Machine-learning estimates for possibly hypothetical materials (not simulated directly).

At the ML-r2SCAN level, Ti₇W(GeO₃)₁₆ (P1̄) shows a bulk modulus of 213 GPa.
According to ML-r2SCAN, Al₆In₂C (Fm3̄m) has a bulk modulus of 81 GPa.